Estimates, from a fitted model

# ML-estimated lattice parameter a [Å]; ML-estimated total thermal conductivity [W m⁻¹ K⁻¹]; ML-estimated Debye characteristic temperature [kelvin]; ML-estimated highest phonon frequency [cm⁻¹]; ML-estimated bulk modulus [GPa]
calcium cerium cadmium selenide CaCe2CdSe5 (I4/mcm, No. 140): 8.5, 0.99, 224, 233, 56
sodium silver telluride Na3Ag20Te13 (Fm-3, No. 202): 13.1, 0.220, 140, 185, 43.2
LaO4RuSr (I4/mmm, No. 139): 4.09, 3.13, 397, 685, 150
Fm-3m Sm0.25Nd0.75Sb: 6.6, 8.5, 230, 158, 61
Ba3.68Tb0.32Bi3 intermetallic (I-43d, No. 220): 12.1, 0.53, 139, 130, 31.3
Co2KSn9 intermetallic (P6/mmm, No. 191): 8.6, 11.6, 218, 222, 57
cerium bismuth silicide CeBi2Si2 (I4/mmm, No. 139): 4.76, 6.2, 201, 394, 59
I41md CeAlSi0.9Ge0.1: 4.32, 2.96, 411, 432, 87
YBaCo3.45Fe0.55O7 (P31c, No. 159): 7.1, 2.60, 374, 716, 114
calcium telluride CaTe2 (I4/mcm, No. 140): 7.3, 1.59, 217, 209, 39.0
Fm-3m SnAl2Pt: 6.5, 34.6, 283, 314, 121
Nb2Ge0.7As0.3N (P63/mmc, No. 194): 3.49, 14.5, 426, 570, 218
Ba1.88Sr0.12TbNbCe0.018O6.036 (I4/m, No. 87): 6.5, 2.26, 407, 794, 140
strontium indium cobalt oxide Sr3In0.75Co1.25O6 (R-3c, No. 167): 7.5, 1.51, 376, 621, 122
SrNiSO (P4/nmm, No. 129): 4.10, 3.08, 293, 586, 61
La0.46Ho0.54 intermetallic (R-3m, No. 166): 3.78, 10.0, 158, 126, 35.5
niobium bismuth selenide NbBiSe2 (P63/mmc, No. 194): 3.70, 5.0, 168, 265, 61
I41/amd Cr2PO5: 6.04, 5.7, 556, 1028, 131
SnPd2 intermetallic (I4/mmm, No. 139): 4.84, 31.7, 217, 197, 140
magnesium indium silver oxide Mg2InAgO4 (I-42m, No. 121): 4.03, 5.5, 409, 627, 132
H8C4PtS2Cl2 (P43212, No. 96): 9.0, 1.63, 209, 3050, 12.9
F-43m GdRhBi: 7.2, 3.55, 194, 169, 97
P-3m1 Tl4Zr5O12: 4.69, 2.48, 322, 694, 83
AlMoAs2O9 (P4/ncc, No. 130): 8.0, 3.27, 362, 1062, 30.0
F-43m YbSnTa4: 8.2, 6.7, 228, 252, 153
Ia-3d Fe3P2Pd3O12: 8.8, 5.7, 395, 1023, 107
F-43m Ba3Yb2Cd5O11: 7.4, 2.36, 316, 573, 108
Ti6Pt7Ga16 intermetallic (Fm-3m, No. 225): 8.7, 8.1, 289, 265, 148
P42/mbc CaI2O4: 8.5, 1.58, 226, 725, 39.1
Li8SSi2 (R-3m, No. 166): 6.09, 5.0, 565, 479, 33.6
Pm-3m Mn3CoN0.296O0.444: 4.22, 9.1, 422, 572, 133
rubidium thallium sulfide RbTlS2 (R-3m, No. 166): 7.6, 0.86, 160, 318, 23.3